Surrogate-model predictions for materials that may not exist (not calculations):

c-BN (001) covered by YCu5; ML-r2SCAN with HSE06 band edges (remark: this method failed a lab check); barrier height ΦBn: 3.54 eV
monoclinic Ba3I2Se4 (space group C2/c); ML-r2SCAN and r2SCAN+rVV10; static k value: 10.3
P4/nmm BaHI(001) on Pmc21 AlInN2(010) [wurtzite (10-10)]; ML-r2SCAN+rVV10 with HSE06 band edges; VBM of the film relative to the substrate: -0.48 eV
Pd (001) on SiC (10−10) (4H structure); ML-r2SCAN+rVV10 with HSE06 band edges; barrier height ΦBn: 1.95 eV
Nb4Pt4In3Ga (space group I-42m); ML-r2SCAN+rVV10; predicted Eg: 0.58 eV
largely disordered Ti3Rh on amorphous Al2O3 with 4.5 O/nm² between them; ML-r2SCAN (remark: a learned potential made the glass; this method failed a lab check); gate electrode EWF: 3.80 eV
SrGe2Te2Se (space group Pm); ML-r2SCAN; high-frequency dielectric constant ε∞ (r2SCAN): 14.8
TlCa2IrO6 (space group C2/m); ML-r2SCAN, averaged at 300 K, over all directions; average effective mass of holes: 4.0 m0
Li3Sc2Co4Si3 (space group P-6m2); ML-r2SCAN, quasi-harmonic to first order; r²SCAN orientation-averaged coefficient of linear thermal expansion at 300 K: 13.8 10⁻⁶/K
PbFCl-type ClGdO; ML-r2SCAN (remark: without LO-TO splitting); maximum zone-center phonon frequency (no LO-TO splitting): 507 cm-1
triclinic AlCl6I3 (space group P-1); ML-r2SCAN; high-frequency dielectric constant ε∞ (r2SCAN): 3.72
In (101) on BaO-terminated BaTiO3 (001) (cubic perovskite type); ML-r2SCAN+rVV10 with HSE06 band edges; barrier height ΦBn: 0.76 eV